Surrogate-model predictions

anatase TiO2, one Be atom in place of a host Ti atom and Ga substituting for Ti side by side; ML-HSE06; complex binding energy with E_F at mid-gap: -0.04 eV
hexagonal La2O3, Ta on the La site paired with an extra, interstitial O atom; ML-estimated HSE06; binding energy evaluated at mid-gap: 1.2 eV